Estimates, from a fitted model

For each compound: ML-estimated energy gap [electron volts]; ML-estimated static dielectric constant; ML-estimated ε_∞; ML-estimated heat of formation [eV/atom]
Ga0.3In1.7Se3: 1.9, 12, 6.6, -0.67
Ag2ZnSn0.7Ge0.3S4: 2.1, 9, 6.0, -0.48
ErPSe4: 1.9, 10, 6.5, -0.96
Sn0.33Ca0.67Se: 1.8, 25, 8.2, -1.59
KI3: 1.7, 7.0, 4.62, -0.84
In3TmCeAsSe6: 1.1, 18, 8.9, -1.19
SrY2NiO5: 2.5, 19, 4.14, -3.10
Mg0.92Au0.08Br2: 3.8, 6.8, 3.36, -1.65
Cs2AgInBr1.7I4.3: 2.0, 9, 4.19, -1.15
Co2CN3: 1.6, 14, 8.7, 0.11
Co0.64Ni0.36TiO3: 2.2, 20, 5.0, -2.49
Hg2Ni3Cs2GeS8: 1.6, 11, 5.7, -0.66
YbErO3 [Pnma, #62]: 4.4, 20, 3.81, -3.86
ErK3S5O18: 7.4, 6.4, 2.39, -2.04
Bi2RuSe5: 0.29, 37, 17.5, -0.35
LiScSe2O6 [Pnma, #62]: 5.6, 9, 3.33, -1.96